Approximate values from a learned model for materials that may not exist (not first-principles results)

According to ML-DFT-r2SCAN, ordered KHg<sub>0.75</sub>Cd<sub>0.25</sub>In<sub>0.5</sub>Ga<sub>0.5</sub>Te<sub>3</sub> [Pmn2<sub>1</sub>] (temperature: 300) has an average lattice thermal conductivity κ<sub>L</sub> at 300 K without isotope scattering (Boltzmann transport equation, r2SCAN) of 0.307 W m⁻¹ K⁻¹.

According to ML-DFT-r2SCAN, AlCrRuZr [F-43m] (at 300 K) has a κ<sub>L</sub> (isotopically pure) of 13.5 W m⁻¹ K⁻¹.

At the ML-r2SCAN+rVV10 level, Pb<sub>2</sub>S<sub>30</sub>Si<sub>3</sub>Sn<sub>10</sub> [C2/c] shows an average lattice thermal conductivity κ<sub>L</sub> at 300 K without isotope scattering (Boltzmann transport equation, r2SCAN) of 1.14 W m⁻¹ K⁻¹.

According to ML-DFT-r2SCAN, AuKO<sub>8</sub>SSe [P1] (at 300 K) has a κ<sub>L</sub> (isotopically pure) of 1.01 W m⁻¹ K⁻¹.

According to ML-r2SCAN+rVV10, Cl<sub>6</sub>PdRb<sub>2</sub> [Fm-3m] has an average lattice thermal conductivity κ<sub>L</sub> at 300 K without isotope scattering (Boltzmann transport equation, r2SCAN) of 0.97 W m⁻¹ K⁻¹.

According to ML-DFT-r2SCAN, NaClO<sub>4</sub>·H<sub>2</sub>O [C2/c] (at 300 K) has a κ<sub>L</sub> (isotopically pure) of 1.19 W m⁻¹ K⁻¹.

At the ML-r2SCAN+U level, W(SbO4)F [C2/c] (at 300 K) shows a κ<sub>L</sub> (isotopically pure) of 1.39 W m⁻¹ K⁻¹.

According to ML-DFT-r2SCAN, N<sub>4</sub>TiZr<sub>2</sub> [P2<sub>1</sub>] (at 300 K) has a κ<sub>L</sub> (isotopically pure) of 5.3 W m⁻¹ K⁻¹.

At the ML-DFT-r2SCAN level, S<sub>6</sub>Sr<sub>4</sub>Th [Cmcm] (temperature: 300) shows an average lattice thermal conductivity κ<sub>L</sub> at 300 K without isotope scattering (Boltzmann transport equation, r2SCAN) of 2.06 W m⁻¹ K⁻¹.

According to ML-DFT-r2SCAN, CaO<sub>8</sub>Sb<sub>3</sub> [P2<sub>1</sub>/c] (at 300 K) has a κ<sub>L</sub> (isotopically pure) of 3.9 W m⁻¹ K⁻¹.

At the ML-DFT-r2SCAN level, C<sub>6</sub>Na<sub>2</sub>O<sub>12</sub>PdRe<sub>2</sub> [C2/m] (temperature: 300) shows an average lattice thermal conductivity κ<sub>L</sub> at 300 K without isotope scattering (Boltzmann transport equation, r2SCAN) of 1.18 W m⁻¹ K⁻¹.

According to ML-DFT-r2SCAN, Ba<sub>2</sub>CdTe<sub>3</sub> [Pnma] has an average lattice thermal conductivity κ<sub>L</sub> at 300 K without isotope scattering (Boltzmann transport equation, r2SCAN) of 0.95 W m⁻¹ K⁻¹.

At the ML-DFT-r2SCAN level, Br<sub>3</sub>I<sub>2</sub>Pb<sub>2</sub>Rb [I-42m] (at 300 K) shows a κ<sub>L</sub> (isotopically pure) of 0.38 W m⁻¹ K⁻¹.

At the ML-DFT-r2SCAN level, N<sub>2</sub>SrZr [P4/nmm] shows an average lattice thermal conductivity κ<sub>L</sub> at 300 K without isotope scattering (Boltzmann transport equation, r2SCAN) of 5.6 W m⁻¹ K⁻¹.

According to ML-DFT-r2SCAN, NaS<sub>2</sub>Zn<sub>2</sub> [Imm2] (temperature: 300) has an average lattice thermal conductivity κ<sub>L</sub> at 300 K without isotope scattering (Boltzmann transport equation, r2SCAN) of 2.39 W m⁻¹ K⁻¹.

According to ML-DFT-r2SCAN, HfO<sub>9</sub>Ra<sub>3</sub>Zr<sub>2</sub> [P-1] (at 300 K) has a κ<sub>L</sub> (isotopically pure) of 3.4 W m⁻¹ K⁻¹.

At the ML-DFT-r2SCAN level, B<sub>5</sub>LaO<sub>9</sub> [P2<sub>1</sub>/c] (at 300 K) shows a κ<sub>L</sub> (isotopically pure) of 4.1 W m⁻¹ K⁻¹.

According to ML-r2SCAN+rVV10, Cu<sub>2</sub>InTe<sub>4</sub>Th [I-4] has an average lattice thermal conductivity κ<sub>L</sub> at 300 K without isotope scattering (Boltzmann transport equation, r2SCAN) of 1.11 W m⁻¹ K⁻¹.

According to ML-DFT-r2SCAN, BaMgOSe [Cmcm] (temperature: 300) has an average lattice thermal conductivity κ<sub>L</sub> at 300 K without isotope scattering (Boltzmann transport equation, r2SCAN) of 3.16 W m⁻¹ K⁻¹.

According to ML-r2SCAN+rVV10, Bi<sub>3</sub>Mg<sub>4</sub>Rb [P4/mmm] (at 300 K) has a κ<sub>L</sub> (isotopically pure) of 1.60 W m⁻¹ K⁻¹.

According to ML-r2SCAN+rVV10, Ba<sub>2</sub>GaInS<sub>5</sub> [Cmc2<sub>1</sub>] has an average lattice thermal conductivity κ<sub>L</sub> at 300 K without isotope scattering (Boltzmann transport equation, r2SCAN) of 1.49 W m⁻¹ K⁻¹.

According to ML-r2SCAN+rVV10, ordered Cd<sub>0.75</sub>Hg<sub>0.25</sub>Te<sub>0.25</sub>S<sub>0.75</sub> [R-3] (temperature: 300) has an average lattice thermal conductivity κ<sub>L</sub> at 300 K without isotope scattering (Boltzmann transport equation, r2SCAN) of 0.85 W m⁻¹ K⁻¹.

According to ML-r2SCAN+rVV10, Ba<sub>8</sub>GeO<sub>4</sub>Te<sub>6</sub>Zr<sub>2</sub> [P3m1] (at 300 K) has a κ<sub>L</sub> (isotopically pure) of 1.55 W m⁻¹ K⁻¹.

At the ML-r2SCAN+rVV10 level, ordered Cs<sub>0.25</sub>K<sub>0.25</sub>Rb<sub>0.5</sub>LiS [P2<sub>1</sub>/c] (at 300 K) shows a κ<sub>L</sub> (isotopically pure) of 0.99 W m⁻¹ K⁻¹.

At the ML-DFT-r2SCAN level, AgF<sub>4</sub>NaO<sub>4</sub>V<sub>2</sub> [P2/c] shows an average lattice thermal conductivity κ<sub>L</sub> at 300 K without isotope scattering (Boltzmann transport equation, r2SCAN) of 1.43 W m⁻¹ K⁻¹.

At the ML-DFT-r2SCAN level, ordered MgSn<sub>0.5</sub>Ge<sub>0.5</sub>P<sub>2</sub> [I-4] (at 300 K) shows a κ<sub>L</sub> (isotopically pure) of 19.8 W m⁻¹ K⁻¹.

According to ML-DFT-r2SCAN, AgH<sub>4</sub>K<sub>2</sub> [P2<sub>1</sub>/c] (at 300 K) has a κ<sub>L</sub> (isotopically pure) of 1.03 W m⁻¹ K⁻¹.

According to ML-DFT-r2SCAN, Dy3ReO7 [Amm2] (at 300 K) has a κ<sub>L</sub> (isotopically pure) of 2.91 W m⁻¹ K⁻¹.

At the ML-DFT-r2SCAN level, ordered Cs<sub>2.4</sub>Na<sub>1.6</sub>SnO<sub>4</sub> [P-43n] (at 300 K) shows a κ<sub>L</sub> (isotopically pure) of 0.63 W m⁻¹ K⁻¹.

At the ML-DFT-r2SCAN level, CdH24C17SN6O7 [P-1] (at 300 K) shows a κ<sub>L</sub> (isotopically pure) of 1.33 W m⁻¹ K⁻¹.

At the ML-DFT-r2SCAN level, Bi<sub>5</sub>O<sub>6</sub>Rb<sub>5</sub>Se<sub>4</sub> [Pnma] (at 300 K) shows a κ<sub>L</sub> (isotopically pure) of 0.48 W m⁻¹ K⁻¹.

According to ML-DFT-r2SCAN, Be<sub>2</sub>HgTe<sub>3</sub> [Cc] has an average lattice thermal conductivity κ<sub>L</sub> at 300 K without isotope scattering (Boltzmann transport equation, r2SCAN) of 3.01 W m⁻¹ K⁻¹.